Predictions of a model fitted to DFT for materials that may not exist (not first-principles results):

| Compound | Theory | Remark | n-type barrier height [eV] |
|---|---|---|---|
| monolayer SnSe$_{2}$/NiAl (110) interface | ML-r2SCAN+rVV10 with HSE06 band edges | this method failed a lab check | 0.36 |
| monolayer GaSe/Cd (10-10) interface | ML-r2SCAN+rVV10 with HSE06 band edges | this method failed a lab check | 0.73 |
| monolayer MoTe$_{2}$/ZrSiTe interface | ML-r2SCAN+rVV10 with HSE06 band edges | this method failed a lab check | 1.17 |
| monolayer antimonene on Ru(10-11) | ML-r2SCAN+rVV10 with HSE06 band edges | this method failed a lab check | 0.95 |